CuSe12Tl3V2; ML-estimated band gap; 0.85 eV
Ba5BiBr7O3; ML-estimated band gap; 3.12 eV
Te0.22MoS1.78; ML-estimated band gap; 1.46 eV
NiO0.92F0.08; ML-estimated band gap; 3.92 eV
AgBi0.95Mg0.05S2; ML-estimated band gap; 0.66 eV
CuF1.98Cl0.02 (P2_1/c, No. 14); ML-estimated band gap; 4.08 eV
SBr0.85O0.15; ML-estimated band gap; 2.31 eV
O7Pr3V; ML-estimated band gap; 2.61 eV